# Learned estimates of DFT results for real and hypothetical materials

Calculations on the hexagonal tungsten disulfide (0001)/tetragonal barium titanate (110) interface with ML-r2SCAN+rVV10 (remark: this method failed a lab check) yield a work of separation of 0.34 J/m². Calculations on the orthorhombic tantalum(V) nitride (001)/cubic beryllium selenide (111)A interface with ML-r2SCAN+rVV10 (remark: this method failed a lab check) yield a work of separation of 1.95 J/m².